These calculated values have been blurred a little, so none is exact

Calculations on the Sc_Hf–V_O center in hafnium oxide (space group Pca2₁, no. 29) with approximate HSE06 (remark: the host may rearrange around Sc_Hf(+1)) yield a binding energy Eb (Fermi level at the host's own trapped hole's level, positive if bound) of 0.13 eV. Calculations on the Zr_Ga–V_Ga center in beta-gallium oxide (space group C2/m, no. 12) with approximate HSE06 (remark: Zr_Ga–v_Ga(+2) can rearrange into a lower defect; the host may rearrange around Zr_Ga–v_Ga(+2); the host may rearrange around Zr_Ga–v_Ga(+1); Zr_Ga–v_Ga can rearrange into a lower defect) yield a (+/2+) level relative to the valence band maximum of 0.51 eV.